Estimated by a model fitted to DFT

compound, theory, remark, result
tin monoxide (001) (P4/nmm) with a palladium (111) (Fm-3m) overlayer, ML-predicted r2SCAN+rVV10, this method failed a lab check: work of separation, work of interfacial separation 2.3 J m-2
Ba3SnO (100) (Pm-3m) with a scandium monosulfide (100) (Fm-3m) overlayer, ML-predicted r2SCAN+rVV10, -, work of interfacial separation 1.22 J m-2
NbIr (101) (P4/mmm) with an indium (001) (I4/mmm) overlayer, ML-predicted r2SCAN+rVV10, -, work of interfacial separation 2.42 J m-2
Nb3Pt (110) (Pm-3n) with a Ti3AlN (110) (Pm-3m) overlayer, ML-predicted r2SCAN+rVV10, -, work of interfacial separation 5.43 J m-2
nickel disilicide (110) (Fm-3m) with a trivanadium silicide (110) (Pm-3n) overlayer, ML-predicted r2SCAN+rVV10, -, work of interfacial separation 4.43 J m-2
rhodium (110) (Fm-3m) with a LaCd (100) (Pm-3m) overlayer, ML-predicted r2SCAN+rVV10, -, work of interfacial separation 4.68 J m-2
sodium (110)/sodium chloride (001) interface, ML-predicted r2SCAN+rVV10, this method failed a lab check: a work of adhesion's change between two substrates, work of separation (WoS) 0.19 J m-2
Ti2GaN (0001) (P6_3/mmc) with a thorium (111) (Fm-3m) overlayer, ML-predicted r2SCAN+rVV10, -, work of interfacial separation 3.22 J m-2
gallium (010)/rhodium silicide (001) interface, ML-predicted r2SCAN+rVV10, "this method has passed no lab check, and failed one on pairs that react", work of separation (WoS) 2.16 J m-2
LaZn (111) (Pm-3m) with a ruthenium diboride (100) (Pmmn) overlayer, ML-predicted r2SCAN+rVV10, -, work of interfacial separation 3.13 J m-2
zirconium diboride (0001) (P6/mmm) with a molybdenum disilicide (001) (I4/mmm) overlayer, ML-predicted r2SCAN+rVV10, -, work of interfacial separation 4.68 J m-2
Fm-3m Ir(110) on Pcca BiGaO3(010), ML-predicted r2SCAN+rVV10, this method failed a lab check: work of separation, work of interfacial separation 0.96 J m-2
Fm-3m MgS(100) on P4/mmm Ca3BN3(110), ML-predicted r2SCAN+rVV10, -, work of interfacial separation 0.83 J m-2
ScAlN2 (010) (Pmc2_1) [wurtzite (10-10)] with a titanium diboride (10-11) (P6/mmm) overlayer, ML-predicted r2SCAN+rVV10, this method failed a lab check: work of separation, work of interfacial separation 2.43 J m-2
Pm-3m YMg(111) on C2/m Ta2Te3(20-1), ML-predicted r2SCAN+rVV10, -, work of interfacial separation 1.5 J m-2
silver indium selenide (103) (I-42d) with a magnesium (10-11) (P6_3/mmc) overlayer, ML-predicted r2SCAN+rVV10, this method failed a lab check: work of separation, work of interfacial separation 1.37 J m-2
copper gallium diselenide (110) (I-42d) with a scandium fluoride (110) (Pm-3m) overlayer, ML-predicted r2SCAN+rVV10, -, work of interfacial separation 0.84 J m-2
Ba2BiSbO6 (11-20) (R-3) with a lithium selenide (110) (Fm-3m) overlayer, ML-predicted r2SCAN+rVV10, -, work of interfacial separation 0.82 J m-2
gallium phosphate (10-10) (P3_121) with a zirconia (110) (Fm-3m) overlayer, ML-predicted r2SCAN+rVV10, -, work of interfacial separation 0.89 J m-2
Fm-3m Cu(110) on Fm-3m SrCl2(110), ML-predicted r2SCAN+rVV10, this method failed a lab check: work of separation, work of interfacial separation 0.74 J m-2
LuPd (100) (Pm-3m) with a gold (110) (Fm-3m) overlayer, ML-predicted r2SCAN+rVV10, -, work of interfacial separation 3.87 J m-2
tantalum nitride (11-20) (P-6m2) with a sodium (111) (Im-3m) overlayer, ML-predicted r2SCAN+rVV10, -, work of interfacial separation 1.62 J m-2
Tl(0001) on NaTaO3(010) (orthorhombic perovskite structure), ML-predicted r2SCAN+rVV10, this method failed a lab check: a work of adhesion's change between two substrates, work of separation (WoS) 0.47 J m-2
barium hexafluorostannate (11-20) (R-3) with a PdGa (100) (P2_13) overlayer, ML-predicted r2SCAN+rVV10, this method failed a lab check: work of separation, work of interfacial separation 0.39 J m-2
gallium arsenide (111)B (F-43m) with a titanium disilicide (001) (Fddd) overlayer, ML-predicted r2SCAN+rVV10, this method failed a lab check: work of separation, work of interfacial separation 1.68 J m-2
Ba(110) on YTaO4(−111) (M′-fergusonite structure), ML-predicted r2SCAN+rVV10, this method failed a lab check: a work of adhesion's change between two substrates, work of separation (WoS) 0.92 J m-2
I4/mcm CuAl2(110) on P-62m CaAgAs(10-10), ML-predicted r2SCAN+rVV10, this method failed a lab check: work of separation, work of interfacial separation 1.89 J m-2
Pm-3m TmIn3(100) on P-4m2 CdZnTe2(100) [zincblende (110)], ML-predicted r2SCAN+rVV10, this method failed a lab check: work of separation, work of interfacial separation 0.95 J m-2
rubidium sulfide (111) (Fm-3m) with a LaMg (111) (Pm-3m) overlayer, ML-predicted r2SCAN+rVV10, this method failed a lab check: work of separation, work of interfacial separation 0.82 J m-2
CaAg (111) (Cmcm) with a dimolybdenum carbide (111) (Pbcn) overlayer, ML-predicted r2SCAN+rVV10, -, work of interfacial separation 2.34 J m-2
VIr3 (100) (Pm-3m) with a Nb2AlC (0001) (P6_3/mmc) overlayer, ML-predicted r2SCAN+rVV10, -, work of interfacial separation 6.5 J m-2
cesium tellurium chloride (100) (Fm-3m) with a zinc sulfide (100) (F-43m) overlayer, ML-predicted r2SCAN+rVV10, -, work of interfacial separation 0.26 J m-2